# Predictions of a model fitted to DFT for materials that may not exist (not simulated directly)

orthorhombic lithium strontium germanide Li₄Sr₃Ge₄ in Immm / ML-r²SCAN / bulk over shear modulus 1.3
cubic calcium copper antimonide CaCu₄Sb₁₂ in Im-3 / ML-r²SCAN / bulk over shear modulus 2.6
monoclinic C₈H₈Br₂CuN₄O₈ in C2/c / ML-r2SCAN+rVV10 / bulk over shear modulus 2.1
tetragonal intermetallic Y₆AlZn in I4/mmm / ML-r²SCAN / bulk over shear modulus 1.5
trigonal barium scandium hafnium oxide Ba₃ScHf₂O₉ in P-3m1 / ML-r²SCAN / bulk over shear modulus 1.7
orthorhombic intermetallic Zr₃Rh₂Sc in Cmmm / ML-r²SCAN / bulk over shear modulus 3.0
rhombohedral Y₈AsP₃S₄ in R-3m / ML-r2SCAN+rVV10 / bulk over shear modulus 1.5
tetragonal intermetallic ScYPt₆ in P4/mmm / ML-r²SCAN / bulk over shear modulus 2.4
orthorhombic Na₄SiGeP₂ in Cmcm / ML-r²SCAN / bulk over shear modulus 1.7
orthorhombic palladium indium tin selenide PdInSnSe₃ in Cmcm / ML-r²SCAN / bulk over shear modulus 2.4
tetragonal K₂MgV₄N₄H₂₀ in I4₁/a / ML-r²SCAN / bulk over shear modulus 2.0
tetragonal intermetallic Ti₃Al₄ in I4/mmm / ML-r²SCAN / bulk over shear modulus 1.5
tetragonal intermetallic TiVPt₂ in I4/mmm / ML-r²SCAN / bulk over shear modulus 2.0
CuSrO2 in I41/amd / ML-r²SCAN / bulk over shear modulus 1.9
tetragonal intermetallic HfZr₃Ag₂ in P4mm / ML-r²SCAN / bulk over shear modulus 2.3
monoclinic intermetallic Hf₂Cu₄Ga₃ in C2/m / ML-r²SCAN / bulk over shear modulus 2.2
tetragonal Ni₆SeSb in P4/mmm / ML-r²SCAN / bulk over shear modulus 2.8
EuNiOSe in P-6 / ML-r²SCAN / bulk over shear modulus 2.2
hexagonal intermetallic NdMgIn in P-62m / ML-r²SCAN / bulk over shear modulus 1.4
monoclinic Si₂PdTe₄ in C2/m / ML-r²SCAN / bulk over shear modulus 1.9
tetragonal intermetallic CaIrSn in P4/nmm / ML-r²SCAN / bulk over shear modulus 1.9
HoGa2 in P21/m / ML-r²SCAN / bulk over shear modulus 1.4
CaLa2Zn9 in R3m / ML-r²SCAN / bulk over shear modulus 2.3
tetragonal intermetallic Ru₉Cu₂Au in P4/mmm / ML-r²SCAN / bulk over shear modulus 2.2